# Learned estimates of DFT results

Calculations on a (111) slab of RaB2O4 (Cccm, #66) with ML-r2SCAN meta-GGA yield an occupied surface-state energy relative to the VBM of 0.426 eV.
With ML-r2SCAN meta-GGA, we obtain for a (100) slab of PrEr3S6 (P21/m, #11) an occupied surface-state energy relative to the VBM of 0.201 eV.
With ML-r2SCAN meta-GGA, we obtain for a (001) slab of In(SeO3)F (P-1, #2) an occupied surface-state energy relative to the VBM of 0.452 eV.
With ML-r²SCAN+rVV10, we obtain for the (110) surface of Mg4MnTe4Se (I-4) an occupied surface-state energy relative to the VBM of 0.355 eV.
Calculations on a (001) slab of NiC4O4·6H2O (P21/c, #14) with ML-r²SCAN+U yield an occupied surface-state energy relative to the VBM of 0.191 eV.
Calculations on a (001) slab of ThSnO4 (I41/a, #88) with ML-r2SCAN meta-GGA yield an occupied surface-state energy relative to the VBM of 0.248 eV.
With ML-r²SCAN+rVV10, we obtain for the (001) surface of SnSe (P212121) an occupied surface-state energy relative to the VBM of 0.130 eV.
Calculations on a (02-1) slab of C13H22O5 (P-1, #2) with ML-r2SCAN meta-GGA yield an occupied surface-state energy relative to the VBM of 0.224 eV.